A fitted model's guesses for known or invented materials.

| Compound | Space group | Case | Method | Remark | Result |
|---|---|---|---|---|---|
| LiUWICl7 | P-3m1, #164 | - | ML-HSE | - | predicted band gap 2.04 eV |
| YPbZnGe | Cmcm, #63 | (010) facet | an ML model of the study of adsorption in HSE06+D4 (starting from r2SCAN's structures) | - | adsorption energy of OH by HSE06+D4 -0.12 eV |
| In0.375Ga0.625As0.3125Sb0.6875/AlAs1−xSbx (x = 0.6875) interface on a (001) GaSb substrate | - | - | ML-HSE06 + SOC | this method failed a lab check | electron barrier from the first layer into the second 0.66 eV |
| Na3Zn7CoF20 | P42/mnm, #136 | hydrogen interstitial, at the defect's most favorable μ limit | ML-r2SCAN with HSE06 band edges | further charges may be stable | formation energy with Fermi level in mid gap 0.25 eV |
| a-Si32Ca9.6O28N30.4 | - | - | ML-r²SCAN | a learned potential made the glass | static dielectric constant 8.8 |
| Ca6IrAu2 | P21/c, #14 | neutral iridium vacancy, Ir-rich conditions | ML-r²SCAN | - | formation energy 1.25 eV |
| Ga3Mg/a-HfO2 interface | - | - | ML-r²SCAN | a learned potential made the glass | unrelaxed work of separation 1.64 J/m² |
| Ti2In | Cmcm, #63 | (110) facet | ML-r²SCAN | - | work function 4.10 eV |
| ThTl2Cd9Te3Se9 | P-1, #2 | (1-21) facet | ML-r2SCAN+rVV10 | - | ionization potential 5.52 eV |
| amorphous arsenic-antimony-selenium (13 at.% As, 14 at.% Sb and 73 at.% Se) | - | - | ML-r2SCAN+D3 | a learned potential made the glass | formation energy -0.02 eV/atom |
| Ta3Nb4N8 | P-6m2, #187 | - | ML-r²SCAN | without LO-TO splitting | highest zone-center phonon frequency 676 cm⁻¹ |
| amorphous germanium-selenium-sulfur (25 at.% Ge, 49 at.% Se and 26 at.% S) | - | - | ML-r2SCAN with HSE06's shift | a learned potential made the glass; this method failed a lab check | predicted Tauc gap 1.93 eV |
| magnesium diazide | Fddd, #70 | - | ML-r²SCAN | - | electronic permittivity 2.75 |
| MoCrSi4 | C2/m, #12 | - | ML-r²SCAN | - | plasma frequency 2.31 eV |
| Hg2In3P | Pc | (010) surface | ML-r²SCAN | - | surface energy 0.40 J/m² |
| La5Ta5Ti2Cu3Si5 | R3m, #160 | - | ML-r²SCAN | - | predicted band gap 0.00 eV |
| ReB | Cmcm, #63 | - | ML-r²SCAN | - | formation energy -0.18 eV per atom |
| KBa2Te2S2F7 | P-1, #2 | - | ML-r2SCAN+rVV10 | - | bulk modulus 32.2 GPa |
| Ca2AlNbSe6 | P21/c, #14 | - | ML-G0W0 with spin-orbit coupling | - | predicted band gap 1.03 eV |
| amorphous Y0.6Si0.4O1.24P0.31 on 4H-SiC | - | - | ML-r2SCAN with hybrid band edges | a learned potential made the glass; this method failed a lab check | electron barrier 1.05 eV |
| Pb6SeO5 | C2/m, #12 | - | ML-r2SCAN+rVV10 | without LO-TO splitting | highest zone-center phonon frequency 446 cm⁻¹ |
| Sm3MnTlGa4Te9 | Cm, #8 | - | ML-r2SCAN+rVV10 | - | mean electron effective mass 0.58 electron masses |
| double perovskite Y2NiRuO6 | - | (10-1) facet, from the bulk band edges | ML-HSE | - | ionization potential 5.41 eV |
| Ta6PtW2N3O14 | P21/m, #11 | - | ML-vdW-DF3-opt2 | - | predicted band gap 0.00 eV |